# Estimates from a network trained on simulations for materials that may not exist

According to ML-r²SCAN+rVV10, MgCd2S3 (Imm2) has an energy spacing of the two uppermost valence bands of 0.006 eV. According to ML-r²SCAN+rVV10, ordered K0.5Na0.5HgBr3 (R-3) has an energy spacing of the two uppermost valence bands of 0.003 eV. At the ML-DFT-r2SCAN level, SrAcTcN4 (P21/m) shows an energy spacing of the two uppermost valence bands of 0.008 eV. At the ML-DFT-r2SCAN level, KPdInO4 (Imma) shows an energy spacing of the two uppermost valence bands of 0.147 eV. According to ML-DFT-r2SCAN, SnGe5Si (P222_1) has an energy spacing of the two uppermost valence bands of 0.004 eV. According to ML-r²SCAN+rVV10, KNd2AgSe4 (Cmcm) has an energy spacing of the two uppermost valence bands of 0.037 eV. At the ML-r²SCAN+rVV10 level, C13H14Br2V (C2/c) shows an energy spacing of the two uppermost valence bands of 0.005 eV. According to ML-DFT-r2SCAN, ordered K1.5Na0.5SnO3 (P-1) has an energy spacing of the two uppermost valence bands of 0.008 eV. At the ML-DFT-r2SCAN level, NaLiSrS2 (P3m1) shows an energy spacing of the two uppermost valence bands of 0.003 eV. At the ML-r²SCAN+rVV10 level, K2Be2AsP (Cm) shows an energy spacing of the two uppermost valence bands of 0.159 eV. At the ML-r²SCAN+rVV10 level, ordered K0.25Li0.25Rb0.5F (P2/m) shows an energy spacing of the two uppermost valence bands of 0.003 eV. At the ML-r²SCAN+rVV10 level, Co9H6DyN3O7 (P-1) shows an energy spacing of the two uppermost valence bands of 0.065 eV. At the ML-r²SCAN+rVV10 level, potassium tetrachlorozincate (K2ZnCl4) (P2_1) shows an energy spacing of the two uppermost valence bands of 0.001 eV. According to ML-r²SCAN+rVV10, SnBiInCl6 (P-31c) has an energy spacing of the two uppermost valence bands of 0.262 eV. According to ML-DFT-r2SCAN, Fr(NH3)2NH2 (C222_1) has an energy spacing of the two uppermost valence bands of 0.005 eV. According to ML-DFT-r2SCAN, FrNa(BF4)2 (R-3) has an energy spacing of the two uppermost valence bands of 0.000 eV. At the ML-r²SCAN+rVV10 level, C10H8HgZn2P2Si2 (C2/c) shows an energy spacing of the two uppermost valence bands of 0.012 eV. According to ML-r²SCAN+rVV10, RbK4CuSb2 (R-3m) has an energy spacing of the two uppermost valence bands of 0.000 eV. According to ML-r²SCAN+rVV10, Cs2K3AgSb2 (R-3m) has an energy spacing of the two uppermost valence bands of 0.001 eV. According to ML-DFT-r2SCAN, CsLu(CO3)2 (Amm2) has an energy spacing of the two uppermost valence bands of 0.173 eV. According to ML-r²SCAN+rVV10, K3Cs2SnBi3 (Ibca) has an energy spacing of the two uppermost valence bands of 0.008 eV. According to ML-DFT-r2SCAN, ZnH2 (Pbcn) has an energy spacing of the two uppermost valence bands of 0.179 eV. At the ML-r²SCAN+rVV10 level, C3H9B3I9N3Si3 (R3c) shows an energy spacing of the two uppermost valence bands of 0.006 eV. At the ML-r²SCAN+rVV10 level, Ba4PCl5 (Immm) shows an energy spacing of the two uppermost valence bands of 0.189 eV.